These calculated values have been blurred a little, so none is exact

h-BN (space group P6$_3$/mmc), Al on the B site neighboring a missing B atom / approximate DFT-HSE06 (remark: Al_B–v_B(-2) has rearranged away from the named sites; Al_B–v_B(-3) has rearranged away from the named sites; Al_B–v_B(-3) may not be converged) / charge-state transition level (-2/-3) referenced to the VBM 5.46 eV
m-HfO$_2$, C on the O site neighboring F on the O site / approximate DFT-HSE06 / binding energy of the complex (> 0 is attractive) for C$_{\mathrm{O}}$[+3] + F$_{\mathrm{O}}$[+1] → (C$_{\mathrm{O}}$–F$_{\mathrm{O}}$)[+4] -1.08 eV
bixbyite Sc$_2$O$_3$, Ta hopping between interstitial positions, charge state +2, unpaired electrons: 3 / approximate DFT-HSE06 (remark: If the spin changes on the way, to 1 unpaired electrons, the barrier in r2SCAN could be as low as 2.02 eV; If the spin changes on the way, to 1 unpaired electrons, the barrier in HSE06 could be as low as 2.12 eV) / migration barrier for 3D diffusion 2.62 eV
cubic CaF$_2$, O on the F site / approximate DFT-HSE06 (remark: the host may rearrange around O_F(+1)) / charge-state transition level (+1/0) under the CBM 7.19 eV
beta-Ga2O3 (space group C2/m), Al on Ga's site next to Fe on Ga's site / approximate DFT-HSE06 / binding energy of the complex (> 0 is attractive) for Al$_{\mathrm{Ga}}$[0] + Fe$_{\mathrm{Ga}}$[0] → (Al$_{\mathrm{Ga}}$–Fe$_{\mathrm{Ga}}$)[0] -0.28 eV
rhombohedral LaAlO3 (space group R-3c), Ca on La's site next to interstitial H / approximate DFT-HSE06 / charge-state transition level (0/-2) referenced to the VBM 4.55 eV
A-La$_2$O$_3$, Al on the La site neighboring a missing La atom / approximate DFT-HSE06 (remark: the host may rearrange around Al_La–v_La(-1); Al_La–v_La can rearrange into a lower defect) / charge-state transition level (-1/-3) referenced to the VBM 1.62 eV
GaP, Mg on the Ga site neighboring H in an interstitial position / approximate DFT-HSE06 / binding energy of the complex (> 0 is attractive) for n-type limit, E$_F$ = E$_c$ 0.03 eV
quartz (SiO$_2$) (space group P3$_2$21), As on the Si site neighboring N on the O site / approximate DFT-HSE06 / binding energy of the complex (> 0 is attractive) for As$_{\mathrm{Si}}$[+1] + N$_{\mathrm{O}}$[-1] → (As$_{\mathrm{Si}}$–N$_{\mathrm{O}}$)[0] 2.84 eV
Si, substitutional Bi dopant neighboring O in an interstitial position / approximate DFT-HSE06 / binding energy of the complex (> 0 is attractive) for p-type limit, E$_F$ = E$_v$ 0.27 eV
monoclinic HfZrO$_4$ (space group Pc), C on the O site neighboring Y on the Zr site, ordered alloy phase / approximate DFT-HSE06 (remark: C_O–Y_Zr(+5) has rearranged away from the named sites; C_O–Y_Zr(+5) may not be converged; the host may rearrange around C_O(+6); C_O(+6) may not be converged) / binding energy of the complex (> 0 is attractive) for C$_{\mathrm{O}}$[+6] + Y$_{\mathrm{Zr}}$[-1] → (C$_{\mathrm{O}}$–Y$_{\mathrm{Zr}}$)[+5] 1.15 eV
Ge, substitutional S dopant neighboring a substitutional Sn dopant / approximate DFT-HSE06 / binding energy of the complex (> 0 is attractive) for S$_{\mathrm{Ge}}$[+2] + Sn$_{\mathrm{Ge}}$[0] → (S$_{\mathrm{Ge}}$–Sn$_{\mathrm{Ge}}$)[+2] 0.3 eV
cuprite Cu$_2$O, Ga hopping between interstitial positions, charge state +1 / approximate DFT-HSE06 / migration barrier for 3D diffusion 0.41 eV
rhombohedral LiTaO$_3$, Ni hopping between interstitial positions, charge state +2, unpaired electrons: 2 / approximate DFT-r2SCAN / ΔE$_m$ for migration in the (0 0 1) plane 2.14 eV
α-quartz GeO$_2$ (space group P3$_1$21), missing Ge atom neighboring H in an interstitial position / approximate DFT-HSE06 (remark: v_Ge–H_i(-3) may not be converged; v_Ge–H_i can rearrange into a lower defect) / charge-state transition level (-1/-3) referenced to the VBM 3.71 eV
wurtzite AlN (space group P63mc), Ge on Al's site next to Si on Al's site / approximate DFT-HSE06 / binding energy of the complex (> 0 is attractive) for Ge$_{\mathrm{Al}}$[-1] + Si$_{\mathrm{Al}}$[+1] → (Ge$_{\mathrm{Al}}$–Si$_{\mathrm{Al}}$)[0] 0.87 eV
wurtzite GaN (space group P63mc), In on Ga's site next to interstitial H / approximate DFT-HSE06 / binding energy of the complex (> 0 is attractive) for In$_{\mathrm{Ga}}$[0] + H$_{\mathrm{i}}$[+1] → (In$_{\mathrm{Ga}}$–H$_{\mathrm{i}}$)[+1] 0.23 eV
ZnSe, K hopping between interstitial positions, charge state +1 / approximate DFT-HSE06 / migration barrier for 3D diffusion 0.59 eV
bixbyite In$_2$O$_3$ (space group Ia$\bar{3}$), C on the O site neighboring Mg on the In site / approximate DFT-HSE06 (remark: C_O–Mg_In(+3) has rearranged away from the named sites) / binding energy of the complex (> 0 is attractive) for n-type limit, E$_F$ = E$_c$ 1.52 eV
4H-SiC (space group P63mc), Ge on Si's site next to vanadium (V, which isn't a vacancy) on Si's site / approximate DFT-HSE06 / binding energy of the complex (> 0 is attractive) for Ge$_{\mathrm{Si}}$[0] + vanadium$_{\mathrm{Si}}$[+1] → (Ge$_{\mathrm{Si}}$–vanadium$_{\mathrm{Si}}$)[+1] 0.3 eV
monoclinic ZrO2 (space group P21/c), Ca on Zr's site next to Ge on Zr's site / approximate DFT-HSE06 (remark: the host may rearrange around Ca_Zr–Ge_Zr(0); the host may rearrange around Ca_Zr(0)) / binding energy of the complex (> 0 is attractive) for Ca$_{\mathrm{Zr}}$[0] + Ge$_{\mathrm{Zr}}$[0] → (Ca$_{\mathrm{Zr}}$–Ge$_{\mathrm{Zr}}$)[0] 0.73 eV
monoclinic InGaZnO$_4$ (space group P2/m), antisite Zn on the Ga sublattice neighboring a missing In atom, ordered alloy phase / approximate DFT-HSE06 (remark: Zn_Ga–v_In(-4) can rearrange into a lower defect; Zn_Ga–v_In(-4) may not be converged; Zn_Ga–v_In can rearrange into a lower defect) / charge-state transition level (-3/-4) referenced to the VBM 2.2 eV
zircon-type ZrSiO$_4$, Sb hopping between interstitial positions, charge state -1 / approximate DFT-r2SCAN / ΔE$_m$ ([0 0 1] direction) 0.5 eV
θ-Al$_2$O$_3$, Zr hopping between interstitial positions, charge state +4 / approximate DFT-r2SCAN (remark: r2SCAN's barrier changed by +0.51 eV from the smaller supercell to the larger, so it may not be converged in the cell's size; In r2SCAN a form with the displaced host atom further from the guest, or the host further rearranged, lies up to 0.3 eV below the lowest compact form) / ΔE$_m$ ([0 1 0] direction) 1.68 eV